Estimates from a network trained on simulations.

We ran ML-HSE06 on CoO8P2Sb in P-1, No. 2 and found that its predicted least direct gap is 3.2 eV.
We ran ML-HSE06 on Na5Bi2Se5 in P-1 and found that its predicted least direct gap is 1.3 eV.
We ran ML-r2SCAN+rVV10 on Cs5TcTeBr2F5 in I41/amd and found that its predicted least direct gap is 1.7 eV.
When F6LiMnRb in C2/c, No. 15 is calculated with ML-r2SCAN, the predicted least direct gap is 3.3 eV.
We ran ML-HSE06 on MgMnF4 in I41cd and found that its predicted least direct gap is 5.5 eV.
We ran ML-r2SCAN+D4 on BiSO4Cl in P21/m and found that its predicted least direct gap is 4.2 eV.
When rubidium tetraphenylborate (C24H20BRb) in I-42m, No. 121 is calculated with ML-HSE06, the predicted least direct gap is 5.0 eV.
We ran ML-r2SCAN+U+rVV10 on GeMnO4Zn in P4_122, No. 91 and found that its predicted least direct gap is 1.5 eV.